Output of a DFT surrogate for materials that may not exist:

ML-r2SCAN with hybrid band edges run on BaO/InAlAs2 interface (remark: a learned potential made the glass; this method failed a lab check) finished: electron barrier = 0.89 eV
ML-r2SCANh run on Ta6UMoLa8O32 in P1 finished: energy of formation = -3.51 eV/atom
ML-DFT-r2SCAN run on magnesium iron phosphide MgFe2P2 in I4/mmm, (001)-oriented surface finished: work function = 3.03 eV
ML-r2SCAN+U run on Sc4HoY2NdO12 in Pmn21 (remark: 4f levels left out) finished: predicted band gap = 4.92 eV